{"compound": "K2SrP2S7(001) surface", "space_group": "C2", "method": "ML-r²SCAN+rVV10", "estimated gap at face [eV]": 2.58}
{"compound": "Co8Pd2In", "space_group": "I-43d", "method": "ML-DFT (r2SCAN)", "interband ε2 (1.5 eV)": 27.0}
{"compound": "Sr3Al3TaGe2O14", "space_group": "P321", "system": "temperature: 300 K", "method": "ML-DFT (r2SCAN)", "median lifetime (heat carriers) [ps]": 6.7}
{"compound": "YCu6Ga6", "space_group": "Immm", "method": "ML-DFT (r2SCAN)", "unscreened plasma energy of free electrons [eV]": 5.58}
{"compound": "Cs2CdSnTe4", "space_group": "I-42m", "method": "ML-r²SCAN+rVV10", "volume [Å³/atom]": 39.0}
{"compound": "TiSi2(010) (Fddd)/Cs2S3(110)", "method": "ML-r²SCAN+rVV10 with HSE06 band edges", "remark": "this method failed a lab check", "hole barrier [eV]": 0.78}
{"compound": "Cu2In2Te3S", "space_group": "C2", "system": "Co interstitial", "method": "ML-r²SCAN+rVV10, against HSE06's band edges", "defect's deepest level, from the nearer band edge [eV]": 0.275}
{"compound": "Sn4ZrRh5", "space_group": "P4/mmm", "method": "ML-DFT (r2SCAN)", "interband ε2 (1.5 eV)": 19.5}